Surrogate-model predictions for real and hypothetical materials (not calculations):

| crystal | space group | case | functional | valence band maximum below the vacuum level [eV] |
|---|---|---|---|---|
| orthorhombic PoO2 | Pbcn, orthorhombic | (120) surface | ML-r2SCAN meta-GGA | 5.65 |